compound; functional; remark; work of separation [J/m²]
Hf (0001)/spinel-structured MgAl2O4 (001) interface; ML-r2SCAN+rVV10; this method failed a lab check; 1.2